Predictions of a model fitted to DFT for possibly hypothetical materials.

According to ML-r2SCAN+rVV10, aluminum hafnium strontium oxynitride glass (Al0.47Hf0.41Sr0.12O0.506N0.759) (remark: a learned potential made the glass) has an E of 146 GPa. At the ML-r2SCAN+U level, FeTi6NbO16 (C2/m) (remark: without LO-TO splitting) shows an ω_max(Γ) of 832 1/cm. According to ML-r2SCAN+rVV10, P63/mmc NiSb(10-10) on P3221 SiO2(01-11) (remark: this method failed a lab check) has a work of interfacial separation of 0.63 J m⁻². At the ML-r2SCAN with HSE06 band edges level, NiAs2 on 3C-SiC(110) (remark: this method failed a lab check) shows a barrier height ΦBn of 0.60 eV.